Calculated results with some random noise added

| Crystal | Space group | System | Method | Remark | Result |
|---|---|---|---|---|---|
| corundum (Al2O3) | - | Ga_Al-C_O pair | approximate HSE06 | - | (0/−) CTL above the VBM 3.75 eV |
| monoclinic HfO2 | P2_1/c | manganese interstitial migration, q = +2, unpaired electrons: 3 | approximate r2SCAN | If the spin changes on the way, to 5 unpaired electrons, the barrier in r2SCAN could be as low as 2.97 eV; If the spin changes on the way, to 5 unpaired electrons, the barrier in HSE06 could be as low as 2.69 eV | [1 0 1] migration barrier 3.08 eV |
| diamond cubic Si | - | Co_i-Zn_Si pair | approximate HSE06 | - | binding energy of the complex (positive means attraction) for Zn_Si′′ + Co_i^• -> (Zn_Si-Co_i)′ 1.15 eV |
| c-BN | - | V_N-Mg_B pair | approximate HSE06 | - | (+/0) CTL above the VBM 1.6 eV |
| monoclinic ZrO2 | - | Sr_Zr-N_O pair | approximate HSE06 | - | binding energy of the complex (positive means attraction) for N_O^• + Sr_Zr′′ -> (N_O-Sr_Zr)′ 1.06 eV |
| zircon-type ZrSiO4 | - | Y_Zr-Al_Si pair | approximate HSE06 | - | (−/2−) CTL above the VBM 1.23 eV |
| α-quartz SiO2 | P3_221 | Li_i-S_O pair | approximate HSE06 | S_O–Li_i(+1) is lower with its parts further apart; the host may rearrange around S_O–Li_i(-1) | (+/−) CTL above the VBM 6.01 eV |
| ordered Hf0.5Zr0.5O2 | Pc | La_Zr-Al_Hf pair, alloy in an ordered configuration | approximate HSE06 | Al_Hf–La_Zr can rearrange into a lower defect | binding energy of the complex (positive means attraction) for Fermi energy at the conduction band edge 0.25 eV |